# ML estimates for real and hypothetical materials

## Au₉Ti₂Mg [P4/mmm, no. 123]
ML-r2SCAN results
lowest plasmon: 11.4 eV

## La8ZnCu2 [C2/m]
ML-r2SCAN results
lowest plasmon: 10.8 eV

## ScMgLa₄Se₆ [Immm, no. 71]
ML-r2SCAN results
lowest plasmon: 12.5 eV

## MnRhV₂ [R3̄m, no. 166]
ML-r2SCAN results
lowest plasmon: 10.9 eV

## ScMg2Pd2 [F-43m]
ML-r2SCAN results
lowest plasmon: 10.6 eV

## NiBa₂Sb₄ [P2₁/m, no. 11]
ML-r²SCAN+rVV10 results
lowest plasmon: 11.9 eV

## Al₄Ag₃PtCa₂ [P4̄m2, no. 115]
ML-r2SCAN results
lowest plasmon: 11.6 eV

## BaCaIn2Sn2 [P-3m1]
ML-r2SCAN results
lowest plasmon: 11.0 eV

## SnNb₄N₃ [P6₃/mmc, no. 194]
ML-r2SCAN results
lowest plasmon: 17.1 eV

## AuTiLa [P6̄2m, no. 189]
ML-r2SCAN results
lowest plasmon: 12.1 eV

## Nb6Ga2Pt3Rh [Pmma]
ML-r2SCAN results
lowest plasmon: 16.5 eV

## InY₂Si₂ [P4/mbm, no. 127]
ML-r2SCAN results
lowest plasmon: 14.7 eV

## Ga₂MgSr [Cmcm, no. 63]
ML-r2SCAN results
lowest plasmon: 11.7 eV

## Mg₄Co [R3̄m, no. 166]
ML-r2SCAN results
lowest plasmon: 12.0 eV

## Sn₆Ni₅La₄ [R3m, no. 160]
ML-r2SCAN results
lowest plasmon: 13.2 eV

## Ba8RhCo4 [R-3m]
ML-r2SCAN results
lowest plasmon: 7.0 eV

## Ba2ZnGa4Al3 [P-4m2]
ML-r2SCAN results
lowest plasmon: 11.9 eV

## AgPt₉Hf₂ [R3̄c, no. 167]
ML-r2SCAN results
lowest plasmon: 17.9 eV

## NdMg2Cu9 [P63/mmc]
ML-r2SCAN results
lowest plasmon: 10.3 eV

## Ga₃CuPd₂La₃ [P6̄2m, no. 189]
ML-r2SCAN results
lowest plasmon: 12.7 eV

## YNiPtGa [P63mc]
ML-r2SCAN results
lowest plasmon: 13.7 eV

## Sc4CrGa2Cu6Sn [R-3m]
ML-r2SCAN results
lowest plasmon: 14.1 eV

## Zn₂Mo₂P [P4/mbm, no. 127]
ML-r2SCAN results
lowest plasmon: 19.4 eV

## SnCa₂Ge [P4/mmm, no. 123]
ML-r2SCAN results
lowest plasmon: 12.7 eV

## In₂Co₃Ba [P6/mmm, no. 191]
ML-r2SCAN results
lowest plasmon: 11.2 eV

## Pd₁₀CaBa [Pmmm, no. 47]
ML-r2SCAN results
lowest plasmon: 7.2 eV

## Al₂ZnVMg [I4mm, no. 107]
ML-r2SCAN results
lowest plasmon: 15.1 eV

## La6ZnIr3Pd3Pt [P-6m2]
ML-r2SCAN results
lowest plasmon: 11.2 eV

## In₅V₂ [R3̄m, no. 166]
ML-r2SCAN results
lowest plasmon: 12.9 eV

## YMg5C [Cmcm]
ML-r2SCAN results
lowest plasmon: 11.7 eV

## Pt₅Ru₄TaScSe₃ [P6̄2m, no. 189]
ML-r2SCAN results
lowest plasmon: 18.0 eV

## Au₃Zr₂Ge [Fmmm, no. 69]
ML-r2SCAN results
lowest plasmon: 13.7 eV